A fitted model's guesses for known or invented materials (not calculations).

We ran ML-r2SCAN meta-GGA on Hf3Zr2ReW (Cmcm) and found that its absorptive part of the interband relative permittivity at 0.5 eV is 90.